Values estimated by a neural network for materials that may not exist (not first-principles results)

* Bi(0001) deposited on OsO2(110): ML-r²SCAN+rVV10 (remark: this method failed a lab check) interfacial work of separation 1.2 J m⁻²
* TiAl(101) deposited on MoN(0001): ML-r²SCAN+rVV10 (remark: this method failed a lab check) interfacial work of separation 4.8 J m⁻²
* Be(0001) deposited on ZnWO4(010): ML-r²SCAN+rVV10 (remark: this method failed a lab check) interfacial work of separation 0.9 J m⁻²
* Ag(001) deposited on ScN(001): ML-r²SCAN+rVV10 (remark: this method failed a lab check) interfacial work of separation 1.1 J m⁻²
* Mo(110) deposited on 4H-type SiC(11−20): ML-r²SCAN+rVV10 (remark: this method failed a lab check) interfacial work of separation 3.9 J m⁻²
* CuAu(101) deposited on ZnO(10−10): ML-r²SCAN+rVV10 (remark: this method failed a lab check) interfacial work of separation 1.4 J m⁻²
* Zr(0001) deposited on V-terminated V3Si(111): ML-r²SCAN+rVV10 (remark: this method failed a lab check) interfacial work of separation 3.9 J m⁻²
* TiAl(101) deposited on WSi2(001): ML-r²SCAN+rVV10 (remark: this method failed a lab check) interfacial work of separation 3.7 J m⁻²
* Cr(110) on ScN(001) (rock salt structure): ML-r²SCAN+rVV10 (remark: this method failed a lab check) interfacial work of separation 1.9 J m⁻²
* CoAl(110) deposited on B-terminated YB2(0001): ML-r²SCAN+rVV10 (remark: this method failed a lab check) interfacial work of separation 5.0 J m⁻²
* Ba(110) deposited on HfN(001): ML-r²SCAN+rVV10 (remark: this method failed a lab check) interfacial work of separation 1.1 J m⁻²
* Ni(001) deposited on TiB(210): ML-r²SCAN+rVV10 (remark: this method failed a lab check) interfacial work of separation 4.8 J m⁻²